Surrogate-model predictions for real and hypothetical materials:

ML-r2SCAN predicts that a ZnSnAsP(203̄) slab (space group Cc) (from the bulk band edges) has an ionization potential of 5.1 eV.
ML-r2SCAN+rVV10 with HSE06 band edges predicts that Ag(001) on CaCO3(10−14) (calcite structure) has an electron barrier height of 3.5 eV.
ML-r2SCAN+rVV10 predicts that monolayer SnSe2 on Ti2CCl2 has an unrelaxed work of adhesion of 0.2 J/m^2.
ML-r2SCAN+rVV10 predicts that FrRuCl4 (space group P2/c) has a bulk modulus B of 20 GPa.
ML-r2SCAN+rVV10 gives amorphous Si65La24Cr11 oxide (remark: a learned potential made the glass) a Young's modulus of 67 GPa.
ML-r2SCAN predicts that the (001) surface of CaTi2NbSn2 (space group P4/mmm) has a work function Φ of 2.7 eV.
ML-r2SCAN predicts that RbHf₂Sb₂N (space group P4/mmm) has a shear modulus of 28 GPa.
ML-r2SCAN predicts that LiGa intermetallic (space group P6/mmm) has a bulk modulus B of 45 GPa.
ML-HSE06 predicts that Be₄SiSnN₄O₂ (space group Cmc2₁) has an estimated E_g of 4.3 eV.
ML-HSE06 + spin-orbit coupling predicts that the Si₁₋ₓGeₓ (x = 0.9375)/Si heterojunction on GaAs(110) (remark: this method failed a lab check) has a valence band offset E_v(first layer) − E_v(second layer) of 0.6 eV.
ML-r2SCAN gives the (201) surface of LiTa6O6 (space group Cmmm) a surface energy of 1.7 J/m^2.
ML-r2SCAN+rVV10 predicts that the lithium lead protactinium sulfide Li₃Pb₂PaS₆ (space group C2/m) has an isotopically pure average lattice thermal conductivity at 300 K (r2SCAN, BTE) of 1.3 W m-1 K-1.
ML-r2SCAN gives FeScGaAlN₄ (space group P3̄m1) a formation energy from the elements of -1.0 eV atom⁻¹.
ML-r2SCAN+rVV10 predicts that CoAl(110) in contact with LaScO₃(100) (remark: this method failed a lab check) has an interfacial cleavage energy of 1.5 J/m^2.
ML-r2SCAN gives the cobalt zirconium chloride CoZr₆Cl₁₅ (space group Im3̄m) a bulk modulus B of 32 GPa.
ML-r2SCAN predicts that the beryllium hafnium fluoride Be₂HfF₈ (space group P4/nnc) (remark: without LO-TO splitting) has an ω_max(Γ) of 919 cm^-1.
ML-RPBE gives the (001) surface plane of manganese nitride MnN (space group Pmmn) a Cl adsorption energy (RPBE) of -0.5 eV.
ML-r2SCAN predicts that the (101) surface plane of hafnium nitride Hf₃N (space group Pnma) has a surface energy of 2.3 J/m^2.
ML-r2SCAN predicts that Li₄Cd₃TeO₈ (space group P1̄) has a static dielectric constant ε_0 of 16.
ML-r2SCAN+rVV10 with HSE06 band edges predicts that V(110) in contact with SnO(001) has an electron barrier height of -0.2 eV.
ML-r2SCAN with HSE06 band edges gives N on O's site in Au3ScO6 (space group P-1) (remark: further charges may be stable) an acceptor level (0/-) above E_v of 2.1 eV.
ML-r2SCAN+rVV10 gives C12H8LiN3O5 (space group P-1) a formation energy from the elements of -0.3 eV atom⁻¹.
an ML model of an optimally tuned hybrid with spin-orbit coupling gives the copper vanadium cobalt oxide Cu₂VCoO₄ (space group P3̄m1) an estimated E_g of 1.6 eV.
ML-r2SCAN gives the largely disordered Sr/amorphous Al₂O₃ interface, interfacial oxygen 2 nm⁻² (remark: a learned potential made the glass) an unrelaxed W_sep of 2.8 J/m^2.
ML-HSE06 + spin-orbit coupling predicts that GaSb/Al0.375Ga0.625As0.0625Sb0.9375 on In0.75Al0.25As(001) (remark: this method failed a lab check) has a conduction band offset E_c(second layer) − E_c(first layer) of 0.2 eV.
ML-r2SCAN with HSE06 band edges predicts that the Nb₂Se₃/GaAs(100) contact (remark: this method failed a lab check) has an electron barrier height of 0.8 eV.
ML-r2SCAN gives LiTa₁₆ZnGe₄C₄ (space group Cm) a room-temperature resistivity of 83 uOhm cm.
ML-r2SCAN predicts that ScTiN2 (space group I41/amd) has a plasma frequency ω_p of 5.5 eV.
ML-r2SCAN gives Ba₄InSn intermetallic (space group R3̄m) an estimated E_g of 0.0 eV.
ML-r2SCAN predicts that V dissolved in Ni at 400 K has a Gibbs energy of GB segregation of -0.2 eV.
ML-r2SCAN+rVV10 gives the (010) surface plane of hafnium tin selenide HfSnSe₄ (space group Pmc2₁) a surface energy of 0.2 J/m^2.
ML-HSE06 + spin-orbit coupling predicts that Si0.25Ge0.75/Si0.96875Ge0.03125 on Si0.25Ge0.75(001) (remark: this method failed a lab check) has a valence band offset E_v(first layer) − E_v(second layer) of 0.4 eV.